amorphous Si–Y–Sr–O–N (21.1 at.% Si, 16.3 at.% Y, 2.4 at.% Sr, 42.1 at.% O and 18 at.% N); an ML model of a learned potential; mass per unit volume: 3.96 g/cm³
(110) Ti4NiBi2 surface [I4/mcm]; ML-DFT-r2SCAN; WF: 4.77 eV
Ag5Se2F [Cm]; ML-DFT-r2SCAN (remark: without LO-TO splitting); highest phonon wavenumber at q = 0 (without LO–TO splitting): 254 cm⁻¹
CH3O7PrS [P4_3]; ML-DFT-HSE06 (remark: 4f levels left out); predicted energy band gap: 6.51 eV
(111) UAs2 surface [Fm-3m]; an ML model of the study of adsorption in HSE06 (starting from r²SCAN's structures); HSE06 adsorption energy of N: 0.12 eV
MnGe [P6_3/mmc]; ML-DFT-r2SCAN; shear modulus G: 54 GPa
Ce3CdAlS7 [P63]; ML-DFT-r2SCAN; bulk modulus B_0: 56 GPa
ScGa3As3PO12 [P2_1/m]; ML-r²SCAN+D4; shear modulus G: 37.4 GPa
(010) Nb2IrB2 surface [Pnnm]; ML-DFT-r2SCAN; WF: 5.00 eV
Sb(0001) on Al-ended AlB2(0001) (aluminium diboride structure); ML-r²SCAN+rVV10 (remark: this method failed a lab check); interfacial cleavage energy: 0.59 J m-2
(001) ThSiO4 surface [I4_1/a]; ML-DFT-r2SCAN; VBM depth below vacuum: 7.01 eV
MgNi2As8P4O33 [R-3]; ML-r²SCAN+U; hole eff. mass: 12.0 m₀